Properties predicted by machine learning for real and hypothetical materials.

1:2 ordered perovskite Ba₃MgNb₂O₉(101̄2)/rhombohedral Bi₂Se₃(0001) interface, lattice match 2 by ML-r²SCAN+rVV10 with HSE06 band edges => valence offset (film less substrate) -1.4 eV
rhombohedral MgB₉N(101̄1)/antifluorite Li₂O(111) interface, lattice match 2 by ML-r²SCAN+rVV10 with HSE06 band edges => valence offset (film less substrate) 2.2 eV
rhombohedral CaCN₂(011̄2)/rhombohedral YOF(0001) interface by ML-r²SCAN+rVV10 with HSE06 band edges => valence offset (film less substrate) 1.9 eV
hexagonal SrCuAs(101̄0)/cubic C(100) interface by ML-r²SCAN+rVV10 with HSE06 band edges => valence offset (film less substrate) 1.4 eV
trigonal SrZn₂P₂(0001)/cubic Rb₂TeCl₆(111) interface by ML-r²SCAN+rVV10 with HSE06 band edges => valence offset (film less substrate) 2.5 eV
R3m MoS2(0001) on P-3m1 La2O3(0001), fit 2 by ML-r²SCAN+rVV10 with HSE06 band edges => valence offset (film less substrate) 0.8 eV
P42/mmc PtS(100) on Fm-3m ZrO2(111) by ML-r²SCAN+rVV10 with HSE06 band edges => valence offset (film less substrate) 2.9 eV
α-Bi₂Ti₄O₁₁(100)/orthorhombic RuP₂(101) interface by ML-r²SCAN+rVV10 with HSE06 band edges => valence offset (film less substrate) -2.2 eV
Imma MgB7(001) on Pnna BiTaO4(010) by ML-r²SCAN+rVV10 with HSE06 band edges => valence offset (film less substrate) 2.2 eV
rhombohedral CdCN₂(011̄2)/cubic BaO(100) interface, lattice match 2 by ML-r²SCAN+rVV10 with HSE06 band edges => valence offset (film less substrate) -0.5 eV
orthorhombic SrBi₂Ta₂O₉(100)/rhombohedral NaLuS₂(101̄4) interface by ML-r²SCAN+rVV10 with HSE06 band edges => valence offset (film less substrate) -1.6 eV
hexagonal Al₅C₃N(0001)/LiHF₂(112̄0) (R3̄m) interface by ML-r²SCAN+rVV10 with HSE06 band edges => valence offset (film less substrate) 6.1 eV
rhombohedral NaTmS₂(0001)/cubic K₂PtCl₆(111) interface by ML-r²SCAN+rVV10 with HSE06 band edges (remark: 4f levels left out) => valence offset (film less substrate) 2.1 eV
F-43m ZnTe(110) on P42/mnm SnO2(100), fit 2 by ML-r²SCAN+rVV10 with HSE06 band edges => valence offset (film less substrate) 3.0 eV
rock-salt MgO(100)/rhombohedral AgScO₂(011̄2) interface, lattice match 2 by ML-r²SCAN+rVV10 with HSE06 band edges => valence offset (film less substrate) -0.9 eV
tetragonal Cu₂ZnSiTe₄(110)/antifluorite Na₂O(111) interface by ML-r²SCAN+rVV10 with HSE06 band edges => valence offset (film less substrate) 0.5 eV
rhombohedral Ba₂BiSbO₆(011̄2)/hexagonal YCuO₂(112̄0) interface by ML-r²SCAN+rVV10 with HSE06 band edges => valence offset (film less substrate) 0.1 eV
orthorhombic La₂TiO₅(001)/cubic CeO₂(111) interface by ML-r²SCAN+rVV10 with HSE06 band edges => valence offset (film less substrate) 0.0 eV
Fd-3m C(100) on Cmce Ta3I7(110) by ML-r²SCAN+rVV10 with HSE06 band edges => valence offset (film less substrate) -1.0 eV
R3m KNO3(11-20) on P21 Te2O5(100) by ML-r²SCAN+rVV10 with HSE06 band edges => valence offset (film less substrate) 0.4 eV
Imma BaPbO3(121) on I-42d CuInSe2(101) by ML-r²SCAN+rVV10 with HSE06 band edges => valence offset (film less substrate) -0.9 eV
cubic BaS(100)/tetragonal ThOS(001) interface by ML-r²SCAN+rVV10 with HSE06 band edges => valence offset (film less substrate) 0.8 eV
tetragonal HfO₂(001)/HfO₂(010) (Pbca) interface by ML-r²SCAN+rVV10 with HSE06 band edges => valence offset (film less substrate) 0.0 eV
orthorhombic SiS₂(100)/hexagonal MoSe₂(0001) interface by ML-r²SCAN+rVV10 with HSE06 band edges => valence offset (film less substrate) -1.6 eV